Properties predicted by machine learning for real and hypothetical materials

With ML-r2SCAN+SOC, we obtain for Cs2Sc4O7 (space group C2/m) a r2SCAN gap with the coupling of 4.1 eV.
Calculations on Cs₂RbIn₂Ag₂F₁₁ (space group R-3c) with ML-r2SCAN+SOC yield a r2SCAN gap with the coupling of 2.6 eV.
Calculations on GdAgW₂O₈ (space group P-1) with ML-r2SCAN+SOC yield a r2SCAN gap with the coupling of 2.1 eV.
Calculations on RaPt(BO3)2 (space group R-3m) with ML-r2SCAN+SOC yield a r2SCAN gap with the coupling of 2.2 eV.
With ML-r2SCAN+SOC, we obtain for Cs₂NaAlO₃ (space group C2/m) a r2SCAN gap with the coupling of 3.8 eV.
Calculations on RhSbS (space group P2₁3) with ML-r2SCAN+SOC yield a r2SCAN gap with the coupling of 1.1 eV.
With ML-r2SCAN+SOC, we obtain for AgTaCl₆ (space group C2/c) a r2SCAN gap with the coupling of 2.1 eV.
Calculations on Rb₂BaH₄ (space group I-42d) with ML-r2SCAN+SOC yield a r2SCAN gap with the coupling of 3.4 eV.
With ML-r2SCAN+SOC, we obtain for CaMgS2 (space group P4/nmm) a r2SCAN gap with the coupling of 3.0 eV.
With ML-r2SCAN+SOC, we obtain for Ag₂TeO₂F₄ (space group C2/m) a r2SCAN gap with the coupling of 1.0 eV.
Calculations on Ba2SrZn4Cu2As6O24 (space group P-1) with ML-r2SCAN+SOC yield a r2SCAN gap with the coupling of 1.6 eV.
With ML-r2SCAN+SOC, we obtain for Zr₂SnO₆ (space group P2₁/c) a r2SCAN gap with the coupling of 4.2 eV.